These calculated values have been blurred a little, so none is exact

4H-SiC in P63mc, Ge replacing a Si atom next to a C vacancy
functional: approximate HSE06
complex binding energy, Ge_Si(0) + v_C(+2) → Ge_Si–v_C(+2): 0.11 eV

polar orthorhombic HfO2, single N atom replacing O immediately neighbouring Mg occupying one Hf site
functional: approximate HSE06
binding energy (Fermi level at the conduction band's bottom): -0.83 eV